Machine-learning estimates for known or invented materials

orthorhombic RbCdCl3 (rubidium cadmium trichloride) (space group No. 61)
functional: ML-r²SCAN
r2SCAN electronic dielectric constant: 2.93

tetragonal Ag3Zn4 (space group No. 139), (1 1 4) slab
functional: ML-r²SCAN
WF: 4.44 eV